Surrogate-model predictions

Within estimated r2SCAN, As migration by the interstitial mechanism in YOF (R-3m) (rhombohedral, charge +3) is found to have a migration barrier of 1.74 eV.